README: all listed values are machine-learned estimates of what the stated method would give and should not be cited as calculations or measurements. Some random noise has been added.

Going by surrogate r2SCAN, the dopant segregation energy (best interface site relative to the semiconductor interior, negative if the interface is preferred) for Cu at an interstitial site at the Si(001) face beneath a layer of BaSi6 (remark: an idealized interface) should be -1.25 eV.
Method: surrogate HSE06; property: neutral complex binding energy; structure: the 1NN complex of the Ag-on-Si substitution with a single Zn interstitial in SiGe; value: about 2.1 eV.
This section concerns substitutional Ge on the Si site at the CoSi/Si(111) interface (remark: an idealized interface), whose best-site segregation energy (interface minus semiconductor interior) in surrogate r2SCAN is 0.0 eV.
For the pair binding energy (energy of the isolated neutral defects minus that of the neutral pair) of Pd on the Ge sublattice and Nb at a site normally held by Ge in adjacent positions in the SiGe (F-43m) lattice, surrogate HSE06 yields 1.82 eV.
Result for a single Ge atom replacing Si located at the Si(110)/W boundary (remark: an idealized interface), surrogate r2SCAN level, segregation energy (dopant energy at the best interface site minus that inside the semiconductor): 0.17 eV.
Note on Cu at an interstitial site in the first coordination shell of one Nb atom in an interstitial position in TiO2 (I41/amd) (remark: all defects neutral): pairwise binding energy with surrogate HSE06 is about 0.2 eV.
The surrogate r2SCAN functional places the segregation energy for an extra Li atom between lattice sites where PtSi meets Ge(110) (remark: an idealized interface) at -0.9 eV.
The surrogate r2SCAN+rVV10 data give the relaxed work of separation (impurity left on the energetically preferred surface) for the TiN(001)-on-rock salt-type TaN(001) interface carrying S at a coverage of 0.44 ML (remark: this method has passed no lab check, and failed one on pairs that react) as about 1.9 J/m2.
